{"formula": "TiO2", "sg": "P21/c", "case": "Nb on Ti's site", "xc": "ML-HSE06", "remark": "further charges may be stable", "transition level above valence band (+1/0) [eV]": 3.30}